ML-DFT-r2SCAN gives a neutral missing boron atom (VB) in Ti5Ta3B8 [Im-3m, No. 229] (boron chemical potential at its upper limit) an E_form of 2.58 eV.
ML-DFT-r2SCAN predicts that a (20-3) slab of robinsonite (Pb4Sb6S13) has an ionisation energy of 5.28 eV.
ML-r2SCAN+U predicts that Li2Ni3O8 [C2/m, No. 12] has a m_e* of 2.34 mₑ.
an ML model of the study of a defect (r2SCAN, against HSE06's band edges) gives interstitial silver (Ag_i) in MgCdSi2P4 [I-4, No. 82] (remark: further charges may be stable) a defect formation enthalpy at mid-gap E_F under the growth conditions most favourable to the defect of 1.63 eV.
ML-r2SCAN+rVV10 with HSE06 band edges predicts that Fm-3m ScSb(100) on P-4m2 Si3Ge(210) [diamond structure (310)] (remark: this method failed a lab check) has a φ_Bn of 0.39 eV.
ML-DFT-r2SCAN predicts that Fe4B2W3C2 [R3m, No. 160] has an intrinsic resistivity at 300 K of 70 uOhm cm.
ML-r2SCAN+rVV10 predicts that C6H14Ti2N2O8S4Zn [P2_1, No. 4] has a heat of formation of -0.90 eV per atom.
ML-r2SCAN+rVV10 predicts that Zr3GaSe [Pnma, No. 62] has a K_0 of 123 GPa.
ML-r2SCAN+rVV10 with HSE06 band edges gives a monoclinic Pd7Se2(001) contact on cubic Si(100) (remark: this method failed a lab check) a φ_Bn of 0.60 eV.
ML-r2SCAN+U predicts that Sr3Co2O4Cl2 [P1, No. 1] (temperature: 300 K) has a lattice thermal conductivity κ_pure of isotopically pure material of 2.10 W m-1 K-1.
ML-DFT-r2SCAN gives HgZn2S3 [Cc, No. 9] (remark: without LO-TO splitting) a highest optical phonon frequency at Γ of 325 cm⁻¹.
ML-TASK predicts that CuAgS3 [P-1, No. 2] has an estimated energy band gap of 0.52 eV.